Machine-learned estimates follow: all values approximate what the named method would give, and none is a calculation or measurement. Some random noise has been added.

With exchange and correlation described by ML-predicted r2SCAN, the interfacial segregation energy for the Mo3Si (A15)/SiGe(110) interface with the W interstitial (remark: an idealized interface) is -2.0 eV.
Method: ML-predicted r2SCAN; property: bulk-to-interface transfer energy (dopant energy at the best interface site minus that in the semiconductor); structure: an extra Al atom between lattice sites placed at the amorphous Y0.8Sr0.2O1.4-on-Si(001) interface (remark: an idealized interface; a learned potential made the glass); value: about -1.52 eV.
Based on ML-predicted r2SCAN, the interface segregation energy for Cr at an interstitial site at the interface of Si(001) with an overlayer of CaGe (remark: an idealized interface) is estimated at -0.9 eV.
Within ML-predicted r2SCAN, the interface segregation energy for the C-on-Ge substitution in the interfacial region of C49-TiSi2/Ge(111) (remark: an idealized interface) comes to -0.88 eV.
Evaluating the energy of segregation (dopant at the optimal interface site minus dopant in the semiconductor) for one Fe atom in an interstitial position where W meets Si(111) (remark: an idealized interface) with ML-predicted r2SCAN gives -2.1 eV.
Entry for Ti at an interstitial site in the interfacial region of amorphous Al0.6Si0.4O1.7/Si(001) (remark: an idealized interface; a learned potential made the glass): ML-predicted r2SCAN bulk-to-interface segregation energy = about 0.1 eV.
In the ML-predicted r2SCAN description of a substitutional As atom at the interface that Ge(001) forms with amorphous Zr0.8Sc0.2O1.9 (remark: an idealized interface; a learned potential made the glass), the segregation energy (final minus initial energy as the dopant leaves the semiconductor interior for the best interface site) is about -0.6 eV.
Estimated best-site segregation energy (interface minus semiconductor interior) for the Rh2Ge (Co2Si type)/Si(001) heterointerface hosting a substitutional Sb atom (remark: an idealized interface) (ML-predicted r2SCAN): -1.2 eV.
